Properties predicted by machine learning (not calculations):

Calculations on Mg2Al4Cu2PtO12 [P-1, #2] with ML-r2SCAN meta-GGA yield a me* of 11.9 m_0.
With ML-r2SCAN+rVV10, we obtain for CsAuSnS3 [C2/m, #12] a me* of 0.56 m_0.
With ML-r2SCAN meta-GGA, we obtain for holmium oxybromide [P4/nmm, #129] a me* of 0.82 m_0.
Calculations on NaGdNb2O7 [P2_1/c, #14] with ML-r2SCAN meta-GGA yield a me* of 1.85 m_0.
Calculations on Y3TiO7 [C222_1, #20] with ML-r2SCAN meta-GGA yield a me* of 3.2 m_0.
With ML-r2SCAN+rVV10, we obtain for iron monochloride [Cmcm, #63] a me* of 2.25 m_0.
Calculations on Cs2RbMg2H7 [I4/mmm, #139] with ML-r2SCAN meta-GGA yield a me* of 0.57 m_0.
Calculations on RbKSnO3 [P-3] with ML-r2SCAN meta-GGA yield a me* of 0.46 m_0.
Calculations on Cs2SO4 [Pnma] with ML-r2SCAN meta-GGA yield a me* of 0.46 m_0.
With ML-r2SCAN meta-GGA, we obtain for Mg3Al2O6 [I4/mmm] a me* of 0.46 m_0.
Calculations on RaCa2WN4 [P1] with ML-r2SCAN meta-GGA yield a me* of 1.14 m_0.
With ML-r2SCAN+rVV10, we obtain for K3Rb3Ca4Pa2S12 [Pm] a me* of 16.9 m_0.